ML-HSE06 with spin–orbit coupling predicts that the In0.3125Ga0.6875As0.75Sb0.25/In0.4375Ga0.5625As heterojunction, coherently strained to (001)-oriented InP (remark: this method failed a lab check) has a conduction-band edge of In0.4375Ga0.5625As above that of In0.3125Ga0.6875As0.75Sb0.25 of -0.12 eV.
ML-r2SCAN+rVV10 gives glassy Ge14Te36Se25S25 (at.%) (remark: a learned potential made the glass) a gravimetric density of 4.40 g/cm^3.
ML-r2SCAN gives tetragonal TaHfAlO6 in P42nm an electron band mass of 1.57 mₑ.
ML-r2SCANh predicts that orthorhombic BiGa2O in Pmmm has a predicted band gap Eg of 0.00 eV.
ML-RPBE gives a (1 1 1) slab of cubic LaSe in Pm-3m an energy of adsorption of CO (GGA-RPBE) of -1.40 eV.
ML-r2SCAN+rVV10 gives monoclinic K2TeBr2F4 in C2/m a hole effective mass of 2.35 mₑ.
ML-HSE06 with spin–orbit coupling gives the Si0.53125Ge0.46875/AlAs0.5P0.5 heterojunction, coherently strained to (110)-oriented GaAs (remark: this method failed a lab check) a conduction-band edge of AlAs0.5P0.5 above that of Si0.53125Ge0.46875 of 0.03 eV.
ML-r2SCAN predicts that a neutral nitrogen vacancy defect (Vac_N) in orthorhombic In16Sc3C3N18 in Cmcm (N-rich growth conditions) has a defect formation enthalpy ΔHf of -0.43 eV.